A machine-learned model estimated all of the following values to approximate the stated functional; they are not calculations or measurements. Some random noise has been added.

[estimated HSE06] The pair dissociation energy (energy needed to split the neutral pair into isolated neutral defects) for a defect pair in MoS2 (P63/mmc) with the Bi-on-S substitution next to a single Li atom replacing Mo is 1.08 eV.
For N at a site normally held by Ge located at the Ge(001)/Ni3Ge boundary (remark: an idealized interface), the estimated r2SCAN segregation energy (best interface site versus semiconductor bulk, negative values favour pile-up) is -2.2 eV.
Estimated relaxed separation work (lower of the values for leaving the impurity on the film or on the substrate) for Al3Sc(111) on Sn-ended Zr2SnC(0001) (211 MAX structure) with 1/2 ML of B trapped beneath the film (remark: this method has passed no lab check, and failed one on pairs that react) (estimated r2SCAN+rVV10): about 1.4 J/m2.
Checked the estimated HSE06 binding energy (separated minus paired, all defects neutral) for substitutional H on the O site with interstitial Ag as its nearest neighbour in monoclinic HfO2 and got 3.2 eV.
The estimated r2SCAN interfacial work of separation (both surfaces relaxed, impurity retained by the one that binds it more strongly) for the Pt(111)/SiO2(101) (α-cristobalite structure) boundary decorated with 4.9 atoms/nm² of F (remark: not checked against measurements) is about 0.5 J/m2.
Within the estimated r2SCAN approximation, the segregation energy per atom (most stable interface position minus a position inside the semiconductor) for interstitial Ta at the TiAl/Si(001) interface (remark: an idealized interface) takes the value -2.98 eV.
Going by estimated HSE06, the pair stabilization energy (energy saved by combining two neutral defects into a neutral complex) for Ni occupying one Ge site directly beside O at an interstitial site in SiGe, ordered as zinc blende (the real alloy is random) should be -0.04 eV.
This section concerns substitutional Li on the Si site as a nearest neighbour of one Sb atom in place of a host N atom in β-Si3N4, whose pairing energy (isolated neutral defects minus neutral pair, positive if bound) in estimated HSE06 is 4.9 eV.
For In0.5Ga0.5As, with In and Ga in alternate (001) planes (the real alloy is mostly random) with an interstitial B atom sitting right next to the O-on-As substitution (remark: all defects neutral), we find the estimated HSE06 defect-defect binding energy to be 2.65 eV.
The value we adopt for the estimated HSE06 binding energy (cost of moving the two defects far apart, all species neutral) of a complex of an extra Na atom between lattice sites and interstitial vanadium at nearest-neighbour separation in monoclinic HfO2 is 0.67 eV.
The estimated HSE06 prediction for the trapping energy (energy released when the neutral cluster binds one more neutral interstitial) of Pt at an interstitial site attached to the vacancy-dopant cluster Mg2V in Si is 2.6 eV.
For reference, the estimated r2SCAN minimum segregation energy (interface minus semiconductor interior, at the most favourable site) for an interface between ZrGe2 and SiGe(110) containing the Li interstitial (remark: an idealized interface) is -0.7 eV.
The short answer is that the estimated r2SCAN+rVV10 relaxed work of adhesion for TiN(110) (rock salt structure) coated with Ir(111), with an amount of Cr equivalent to 0.40 ML at the boundary (remark: this method has passed no lab check, and failed one on pairs that react) is 5.3 J/m2.
Using estimated HSE06, we find that the binding energy (separated minus paired, all defects neutral) for a single W interstitial captured by a vacancy left by a missing F atom in fluorite CaF2 is 0.51 eV.
Based on estimated r2SCAN, the dopant segregation energy for an interstitial Ni atom at the boundary between Si(001) and a film of ScGa2 (relaxed from COD 1523235) (remark: an idealized interface) is estimated at -1.9 eV.
The neutral-pair binding energy (positive when the pair is more stable than its separate neutral parts) for the Ga-on-Ge substitution adjacent to Sn on a host lattice site in Ge (Fd-3m), according to estimated HSE06, is about 0.3 eV.
